Estimates, from a fitted model

For each compound: ML-estimated coefficient of thermal conductivity [W/m·K]; ML-estimated linear thermal expansion coefficient [×10⁻⁶ K⁻¹]; ML-estimated bulk modulus [gigapascals]
Al₂Ga₂SbAs₃ 9.0 5.7 70
NbSbTe 8.6 9.8 102
Cu₂Zr₂O₇ 4.48 6.3 156
LiLaO₂ 2.91 15.3 101
K₀.₂Rb₀.₈I 1.33 41.4 11.4
SiBa4Se6 0.78 16.4 36.1
Ca₄La₃GdO₁₀ 1.41 11.0 113
Ta₄CdS₈ 2.55 10.4 78